ML-r2SCAN predicts that MgV4Zn4Hg3S16 [P1] has a zero point energy of 40.0 meV/atom.
ML-r2SCAN gives orthorhombic Na₂LuMoO₈V [Ibca, orthorhombic] a zero point energy of 66.5 meV/atom.
ML-r2SCAN predicts that orthorhombic Mn₆Sc₃Ca₂Si₇ [Pbcm, orthorhombic] has a zero point energy of 42.3 meV/atom.
ML-r2SCAN+U predicts that rhombohedral Cr₂MnZnO₆ [R3, rhombohedral] has a zero point energy of 75 meV/atom.
ML-r2SCAN gives monoclinic sodium lanthanum oxide [C2/c, monoclinic] a zero point energy of 43.4 meV/atom.
ML-r2SCAN+U predicts that Ti3Mn4CoF24 [R-3] has a zero point energy of 53.3 meV/atom.
ML-r2SCAN predicts that LaY5Sb6 [C2/m] has a zero point energy of 22.4 meV/atom.
ML-r2SCAN gives hexagonal K₂GeSi₃O₉ [P6₃/m, hexagonal] a zero point energy of 87 meV/atom.
ML-r2SCAN+U gives orthorhombic V₂MnTiY₂O₁₂ [Cmc2₁, orthorhombic] a zero point energy of 72.6 meV/atom.
ML-r2SCAN gives Al5NiBi4Sb3S19 [Ia-3d] a zero point energy of 38.6 meV/atom.
ML-r2SCAN predicts that Mn2In3Ga3O11 [R-3] has a zero point energy of 63.0 meV/atom.
ML-r2SCAN+rVV10 gives rhombohedral SnNaSbO [R3m, rhombohedral] a zero point energy of 34.0 meV/atom.
ML-r2SCAN gives BeNi2As2O8 [Cmce] a zero point energy of 81 meV/atom.
ML-r2SCAN gives monoclinic SnCdAsP [Cc, monoclinic] a zero point energy of 31.6 meV/atom.
ML-r2SCAN+U predicts that orthorhombic MgGa₃P₃O₁₂ [Imma, orthorhombic] has a zero point energy of 90 meV/atom.
ML-r2SCAN gives LaNd2Ga3C3O3 [R-3m] a zero point energy of 56.4 meV/atom.
ML-r2SCAN gives Sc3TcN4 [Pm-3m] a zero point energy of 68.5 meV/atom.
ML-r2SCAN gives Na2Al2Si3O10 [P21/c] a zero point energy of 91 meV/atom.
ML-r2SCAN gives tysonite-type bismuth trifluoride a zero point energy of 38.6 meV/atom.
ML-r2SCAN+U predicts that Ba2Co(TeO3)2Cl2 [Pnnm] has a zero point energy of 48.7 meV/atom.
ML-r2SCAN predicts that cubic GaZrMg₂ [Fm-3m, cubic] has a zero point energy of 33.4 meV/atom.
ML-r2SCAN gives monoclinic SnZnSi₂O₆ [Pm, monoclinic] a zero point energy of 83 meV/atom.
ML-r2SCAN gives orthorhombic Ga₄CdO₇ [Pmn2₁, orthorhombic] a zero point energy of 68.0 meV/atom.
ML-r2SCAN gives orthorhombic Tl₂PbBeC₆O₁₂ [Fmmm, orthorhombic] a zero point energy of 105 meV/atom.